Compound  Functional  Remark  Work of separation per unit area [J/m^2]
film of Ca3VN3(001) (Cmcm) on MnAs(10-11) (P63/mmc), lattice match 3  ML-r2SCAN+rVV10  this method failed a lab check  1.79
film of RbTbS2(10-14) (R-3m) on ScAlO3(100) (Pnma)  ML-r2SCAN+rVV10  this method failed a lab check  0.86
film of Ta(110) (Im-3m) on AlAsO4(01-12) (P3121)  ML-r2SCAN+rVV10  this method failed a lab check  3.14
film of SrCaSi(100) (Pnma) on Ge(111) (Fd-3m)  ML-r2SCAN+rVV10  this method failed a lab check  1.61
P-43m Cu3TaTe4(110) on Fm-3m Co(110), fit 2  ML-r2SCAN+rVV10  this method failed a lab check  1.95
film of Li(110) (Im-3m) on Ca4P2O(001) (I4/mmm)  ML-r2SCAN+rVV10  this method failed a lab check  0.73
film of ZnO(11-20) (P63mc) on HfSiS(001) (P4/nmm)  ML-r2SCAN+rVV10  this method failed a lab check  0.71
film of ScCl3(0001) (R-3) on Al4C3(0001) (R-3m)  ML-r2SCAN+rVV10  this method failed a lab check  0.24
Pnma Ni3B(011) on P63/mmc MoTe2(0001)  ML-r2SCAN+rVV10  this method failed a lab check  1.50
Pnnm In4Se3(100) on P3121 GeO2(10-10)  ML-r2SCAN+rVV10  this method failed a lab check  1.39
Im-3m Li(100) on Im-3m Nb(110)  ML-r2SCAN+rVV10  this method failed a lab check  1.83
Pnnm CaCl2(010) on Pnma SrY2O4(100)  ML-r2SCAN+rVV10  this method failed a lab check  0.75
film of YNi2(110) (Fd-3m) on BaTiO3(110) (P4mm)  ML-r2SCAN+rVV10  this method failed a lab check  2.21
film of Al(111) (Fm-3m) on AgCu2PS4(110) (Pmn21)  ML-r2SCAN+rVV10  this method failed a lab check  0.75
film of AgAlS2(101) (I-42d) on Ag3PSe4(010) (Pmn21)  ML-r2SCAN+rVV10  this method failed a lab check  0.52
film of Cu2CdSnTe4(001) (I-42m) on Nb3Ge(110) (Pm-3n), lattice match 2  ML-r2SCAN+rVV10  this method failed a lab check  2.99
film of CuBSe2(101) (I-42d) on Si(110) (Fd-3m), lattice match 4  ML-r2SCAN+rVV10  this method failed a lab check  1.55
Fd-3m LuRh2(111) on P-4m2 AlInAs2(100) [zincblende (110)]  ML-r2SCAN+rVV10  this method failed a lab check  2.57
Pm-3m AuZn(110) on P-3m1 Mg3Sb2(0001)  ML-r2SCAN+rVV10  this method failed a lab check  1.26
Fm-3m Au(100) on C2/c Bi2Se3O10(100)  ML-r2SCAN+rVV10  this method failed a lab check  0.41
film of CuI(110) (F-43m) on ScS(100) (Fm-3m)  ML-r2SCAN+rVV10  this method failed a lab check  0.62
film of KMgF3(110) (Pm-3m) on RhF3(11-20) (R-3c)  ML-r2SCAN+rVV10  this method failed a lab check  2.24
film of Ga2Se3(010) (Cc) on MgAl2O4(110) (Fd-3m), lattice match 2  ML-r2SCAN+rVV10  this method failed a lab check  1.01
film of Pt2Si3(0001) (P63/mmc) on Zr5Al3C(10-11) (P63/mcm)  ML-r2SCAN+rVV10  this method failed a lab check  3.54
film of La(0001) (P63/mmc) on Bi2Se3(0001) (R-3m)  ML-r2SCAN+rVV10  this method failed a lab check  2.34
R3m BaTiO3(11-20) on I4/mmm Bi2O2Se(112)  ML-r2SCAN+rVV10  this method failed a lab check  1.02
Fm-3m NaI(110) on Fd-3m Si(100)  ML-r2SCAN+rVV10  this method failed a lab check  0.55
film of ZrSiS(001) (P4/nmm) on MgO(100) (Fm-3m)  ML-r2SCAN+rVV10  this method failed a lab check  0.39
Fm-3m HfO2(111) on Pnma PbBr2(001)  ML-r2SCAN+rVV10  this method failed a lab check  0.49
film of TaC(100) (Fm-3m) on Ge(111) (Fd-3m)  ML-r2SCAN+rVV10  this method failed a lab check  1.53
film of Nb(100) (Im-3m) on InBr(111) (Cmcm), lattice match 4  ML-r2SCAN+rVV10  this method failed a lab check  1.78
P-3m1 Sm2O2Se(01-11) on F-43m InP(100)  ML-r2SCAN+rVV10  this method failed a lab check  0.84